Machine-learning estimates, not calculations

## orthorhombic RbO (011) grown on ferroelectric orthorhombic HfO2 (210)
surrogate r2SCAN+rVV10 results
separation work: 1.4 J m-2

## cubic ScPt (111) grown on orthorhombic ZrGeTe4 (010)
surrogate r2SCAN+rVV10 results
remark: this method failed a lab check: work of separation
separation work: 1.52 J m-2

## tetragonal NbP (103) grown on hexagonal Mg (0001)
surrogate r2SCAN+rVV10 results
separation work: 1.85 J m-2

## tetragonal Zr3GeO8 (001) grown on scheelite-type CaWO4 (001)
surrogate r2SCAN+rVV10 results
separation work: 2.33 J m-2

## tetragonal CoPt (100) grown on monoclinic SrNb2O6 (010)
surrogate r2SCAN+rVV10 results
remark: this method failed a lab check: work of separation
separation work: 1.43 J m-2

## Fm-3m Rb2O(111) on R-3m Sr3P2O8(0001)
surrogate r2SCAN+rVV10 results
separation work: 0.61 J m-2

## hexagonal WB2 (10-12) grown on orthorhombic SrSn (010)
surrogate r2SCAN+rVV10 results
separation work: 1.59 J m-2

## FeB-type TiB (210) grown on hexagonal SrAg5 (10-10)
surrogate r2SCAN+rVV10 results
separation work: 2.1 J m-2

## P-6m2 ZrTe(11-20) on I4/mcm W2B(001)
surrogate r2SCAN+rVV10 results
separation work: 2.74 J m-2

## tetragonal Mo5Ge3 (110) grown on orthorhombic BiTi8O7 (010)
surrogate r2SCAN+rVV10 results
separation work: 2.3 J m-2

## rhombohedral Ti8C5 (0001) grown on cubic PrB6 (111)
surrogate r2SCAN+rVV10 results
separation work: 4.05 J m-2

## Fm-3m HfN(100) on Pna21 MgSiN2(010)
surrogate r2SCAN+rVV10 results
remark: this method failed a lab check: work of separation
separation work: 1.75 J m-2